Machine-learning estimates, not calculations

- HfZrO4 in Pc, 1NN complex of Al at a site normally held by Zr with W substituting for Hf, an ordered alloy: ML-HSE06 binding energy associated with Al_Zr(0) + W_Hf(+2) → Al_Zr–W_Hf(+2) 0.35 eV
- monoclinic HfO2 in P21/c, Ni atom at an interstitial site beside a W atom occupying a Hf site: estimated HSE06 association energy for W_Hf(-1) + Ni_i(-2) → W_Hf–Ni_i(-3) 1.09 eV
- anatase TiO2, P on O's site next to interstitial Cu: ML-estimated HSE06 energy released by the reaction P_O(+5) + Cu_i(+1) → P_O–Cu_i(+6) -0.02 eV
- α-quartz SiO2, N_i interstitial beside an extra, interstitial lithium atom: estimated HSE06 pair binding energy for a Fermi level at the conduction band's bottom 0.13 eV
- beta-Ga2O3 in C2/m, vanadium interstitial paired with Be substituting for Ga: surrogate DFT-HSE06 pair binding energy (Be_Ga⁻¹ + vanadium_i⁺³ → (Be_Ga-vanadium_i)⁺², positive if bound) 2.33 eV
- silicon, complex of substitutional Ag on the Si sublattice and C at a Si site: ML-predicted HSE06 binding energy of the complex formed via Ag_Si(0) + C_Si(0) → Ag_Si–C_Si(0) 0.77 eV
- B4 ZnO, Ga-on-Zn substitution adjacent to Sb occupying one Zn site: surrogate HSE06 binding energy (positive if they attract) (Fermi level at the conduction band's bottom) -0.4 eV
- hexagonal GaN, nearest-neighbour configuration of As at a site normally held by Ga and the Na_Ga substitutional defect: surrogate HSE06 binding energy for all-neutral constituents 5.45 eV
- crystalline InGaZnO4, with Ga and Zn ordered in rows, Y on the Zn site paired with an O interstitial: ML-HSE06 binding energy associated with Y_Zn(+1) + O_i(0) → Y_Zn–O_i(+1) 0.26 eV
- hafnon (HfSiO4), Hf_O-Zn_Si complex: surrogate HSE06 pair binding energy (Hf_O(-2) + Zn_Si(-2) → Hf_O–Zn_Si(-4)) -0.68 eV
- zinc-blende GaAs in F-43m, nearest-neighbor pair of interstitial Li and a Be atom at an interstitial site: ML-estimated HSE06 charge-conserving binding energy for Be_i(+2) + Li_i(+1) → Be_i–Li_i(+3) -0.57 eV
- 4H-SiC, one Zn atom in place of a host C atom and N at a site normally held by Si on neighbouring sites: ML-HSE06 binding energy of the pair in charge state -1 3.29 eV